Surrogate-model predictions

| Crystal | Theory | Remark | Interfacial work of separation [J/m²] |
|---|---|---|---|
| F4̄3m BeTe(110) with a F4̄3m CdTe(110) overlayer | ML-r2SCAN+rVV10 | - | 0.2 |
| Fm3̄m Ir(111) with an I4₁md TaAs(001) overlayer | ML-r2SCAN+rVV10 | - | 6.3 |
| Pm3̄m TbHg(100) with a Cmcm NiB(010) overlayer | ML-r2SCAN+rVV10 | - | 3.2 |
| R3̄m PdCoO₂(0001) with a P6₃/mmc Ti₂AlC(0001) overlayer | ML-r2SCAN+rVV10 | - | 6.5 |
| Imma BaAg₂(011) with an I4/mmm NbPd₃(101) overlayer | ML-r2SCAN+rVV10 | - | 2.3 |
| I4/mmm Y₂BiO₂(103) with a Cmcm TiSi₂(021) overlayer | ML-r2SCAN+rVV10 | - | 1.2 |
| Pm3̄m Sr₃BiN(110) with an I4̄3d Sc₄C₃(110) overlayer | ML-r2SCAN+rVV10 | - | 2.1 |
| Pnma Nb2C(100) on P-3m1 Sm2O2S(01-11) | ML-r2SCAN+rVV10 | this method failed a lab check: work of separation | 2.2 |
| Fm3̄m MgSe(100) with a Pa3̄ CoS₂(100) overlayer | ML-r2SCAN+rVV10 | this method failed a lab check: work of separation | 0.6 |
| Ni(001)/MoB₂(011̄2) (rhombohedral MoB₂ structure) | ML-r2SCAN+rVV10 | this method has passed no lab check, and failed one on pairs that react | 4.3 |
| Im3̄m Nb(110) with an I4/mmm La₂BiO₂(103) overlayer | ML-r2SCAN+rVV10 | - | 2.1 |
| Cmcm TiSi2(010) on Fd-3m LuRh2(100) | ML-r2SCAN+rVV10 | - | 4.7 |
| P6₃/mmc Hf(101̄1) with a Pmmn TaNi₃(001) overlayer | ML-r2SCAN+rVV10 | - | 4.6 |
| P4₂/mnm MoO₂(101) with a Cmcm ZrSi(001) overlayer | ML-r2SCAN+rVV10 | - | 3 |
| Pnma NiGe(101) on I4/mmm Ca4P2O(101) | ML-r2SCAN+rVV10 | this method failed a lab check: work of separation | 1.5 |
| Pnma TiSi(110) on Pnma Ni3B(010) | ML-r2SCAN+rVV10 | - | 4.7 |
| Pm-3m Sc3InN(110) on I-42d CuInS2(110) | ML-r2SCAN+rVV10 | this method failed a lab check: work of separation | 2.1 |
| Fd-3m LiZn(111) on P-3m1 Ni2In3(0001) | ML-r2SCAN+rVV10 | - | 2.3 |
| I4₁/a BaMoO₄(001) with a Fm3̄m YP(100) overlayer | ML-r2SCAN+rVV10 | this method failed a lab check: work of separation | 1.1 |
| R3̄m Ba₂NF(101̄4) with a P4/mmm Ba₂Nb₅O₉(001) overlayer | ML-r2SCAN+rVV10 | this method failed a lab check: work of separation | 2.4 |
| Fd-3m Si(111) on I4/mmm Sr2TiO4(001) | ML-r2SCAN+rVV10 | - | 1.5 |
| P6₃22 BaAl₂O₄(101̄0) with a Fm3̄m Pt(111) overlayer | ML-r2SCAN+rVV10 | this method failed a lab check: work of separation | 1.6 |
| P4₂/mmc PtS(112) with a Fm3̄m CrN(100) overlayer | ML-r2SCAN+rVV10 | - | 1.3 |
| Pm3̄m Pd₃Sn(100) with a Cmcm Pd₃Te₂(010) overlayer | ML-r2SCAN+rVV10 | - | 2.8 |